# Approximate values from a learned model for real and hypothetical materials (not first-principles results)

ML-r²SCAN gives Ag3S2TaTe2 [Cmm2] (at a temperature of 300 K) a median speed (heat carriers) of 1.30 km/s. ML-r²SCAN gives AlAs8In7 [F-43m] (at a temperature of 300 K) a median speed (heat carriers) of 2.17 km/s. ML-r²SCAN gives BaCa3F8 [Pm-3m] (at 300 K) a median speed (heat carriers) of 2.85 km/s. ML-r²SCAN gives K4C2S6 [Pnnn] (at 300 K) a median speed (heat carriers) of 1.93 km/s. ML-r²SCAN gives Ca3F24Mg2Sr3Zn4 [I-4m2] (at a temperature of 300 K) a median speed (heat carriers) of 2.51 km/s. ML-r²SCAN predicts that delta-AlHO2 [Pmn21] (at a temperature of 300 K) has a median speed (heat carriers) of 5.38 km/s. ML-r²SCAN gives HfNiO8P2 [I-4m2] (at a temperature of 300 K) a median speed (heat carriers) of 3.48 km/s. ML-r²SCAN gives Zn3CdS4 [I-42d] (at 300 K) a median speed (heat carriers) of 2.49 km/s. ML-r²SCAN+U gives NaCr(CO3)2 [R-3] (at 300 K) a median speed (heat carriers) of 3.62 km/s. ML-r²SCAN+U gives NbFe3HgPtO10 [P-1] (at 300 K) a median speed (heat carriers) of 2.52 km/s. ML-r²SCAN predicts that BrLi4O12P3Zn3 [P-43n] (at a temperature of 300 K) has a median speed (heat carriers) of 2.71 km/s. ML-r²SCAN gives Zn2SnO2Se2 [C2/m] (at 300 K) a median speed (heat carriers) of 2.31 km/s. ML-r²SCAN predicts that AuI4KO12 [C2] (at a temperature of 300 K) has a median speed (heat carriers) of 1.59 km/s. ML-r²SCAN predicts that KO6Sb2Ta [Pa-3] (at a temperature of 300 K) has a median speed (heat carriers) of 2.10 km/s. ML-r²SCAN gives Be3BrLi4O12P3 [P-43n] (at a temperature of 300 K) a median speed (heat carriers) of 3.64 km/s. ML-r²SCAN predicts that CaNd2O5Zn [I4/mcm] (at a temperature of 300 K) has a median speed (heat carriers) of 2.78 km/s.